Predictions of a model fitted to DFT for materials that may not exist (not calculations)

* Sc4Ir2Ni3 (P21/m): ML-DFT-r2SCAN smallest principal plasma frequency 2.50 eV
* tetragonal Sr$_2$Ca$_3$Ga$_{10}$Cu$_5$Ag$_{20}$ (P4/mmm, #123): ML-DFT-r2SCAN absorption cross section per unit volume of a small sphere in water from 400 to 700 nm 23.8 μm²/μm³
* monoclinic B$_{12}$H$_{10}$O$_4$PbS$_2$ (C2/c, #15): ML-r2SCAN+rVV10 predicted fundamental gap including spin–orbit effects 2.93 eV
* monoclinic SrOs$_2$Ga$_2$B (C2/m, #12): ML-DFT-r2SCAN reflectance at 450 nm 38.9 %